Estimates, from a fitted model

Columns: ML-estimated thermal conductivity k [W m⁻¹ K⁻¹]; ML-estimated formation enthalpy [eV atom⁻¹]; ML-estimated highest zone-center phonon frequency [cm⁻¹]; ML-estimated bulk modulus [GPa]
monoclinic SmBi3S6 (P21/m): 0.67, -0.81, 303, 49
LiYbP2O7: 3.50, -2.97, 1232, 79
CsNbSe2O9: 1.62, -1.56, 1022, 23
Yb0.03Sr0.97AgBi: 1.17, -0.61, 155, 43
CsNa5Se3: 1.50, -1.25, 189, 23
As0.92P0.08Ru: 4.32, -0.36, 366, 180
TiP2: 12.7, -0.88, 445, 150
Ca12Hg17O29: 4.57, -1.69, 673, 68
orthorhombic Ga2Fe (Fddd): 3.47, -0.17, 289, 130
AlSe: 14.3, -0.98, 445, 30
Mg2Al2S5: 3.37, -1.54, 548, 59
Mg4MnMo2O12: 2.67, -2.47, 924, 90
YbMg2P2: 4.12, -1.14, 322, 63
In1.6Cu0.4Se2.5: 2.39, -0.59, 224, 38
TiIr2As6: 7.1, -0.57, 320, 150
Eu2GeSb4O10: 1.62, -2.07, 771, 54
HfSnO4: 12.9, -2.93, 777, 210
Al6S: 21.8, -0.25, 415, 75
MnP3: 10.1, -0.35, 521, 110
BaAl2Fe: 4.28, -0.21, 340, 50
RbBaF3: 1.89, -3.64, 288, 38
YbGdSe3: 1.10, -2.02, 203, 67
NdTlTe2: 0.96, -1.19, 129, 31
BaGeAs2: 2.42, -0.68, 275, 45
Cs3Sb2I6Cl3: 0.276, -1.16, 232, 13
Br2O3: 2.10, -0.04, 773, 17
B3Br: 21.1, -0.34, 1273, 64
AlFeO2: 10.9, -2.45, 698, 180
Mg5Ti3F22: 4.42, -3.70, 688, 57
La3GaO6: 2.80, -3.42, 650, 120
CdCu2S2 (I4/mmm): 0.97, -0.44, 317, 75
tetragonal KCdBi (P4/nmm): 1.26, -0.36, 135, 22